ML estimates for known or invented materials (not simulated directly).

Q: What does ML-r2SCAN give for Mn2FeB3Pt6 (P-3m1)?
A: The interband contribution to ε_2 at 2 eV is 19.8.

Q: What does ML-r2SCAN give for Ba2BZn6Sc (R-3m, no. 166)?
A: The interband contribution to ε_2 at 2 eV is 15.7.

Q: What does ML-r2SCAN give for ordered Ca0.5Sr0.5PdGe (I4/mmm, no. 139)?
A: The interband contribution to ε_2 at 2 eV is 9.4.

Q: What does ML-r2SCAN give for Ga4Au3La2Ge (P-4m2, no. 115)?
A: The interband contribution to ε_2 at 2 eV is 21.0.

Task: estimate the ML-r2SCAN result for Ir3Nb (P63/mmc, no. 194).
Answer: interband contribution to ε_2 at 2 eV 28.9

Task: estimate the ML-r2SCAN result for Al2AuLa6 (Immm, no. 71).
Answer: interband contribution to ε_2 at 2 eV 20.1

Q: What does ML-r2SCAN give for CoPTe (Pmn21, no. 31)?
A: The interband contribution to ε_2 at 2 eV is 22.2.

Task: estimate the ML-r2SCAN result for Ga3Pt4MgSr2 (P-4m2, no. 115).
Answer: interband contribution to ε_2 at 2 eV 12.1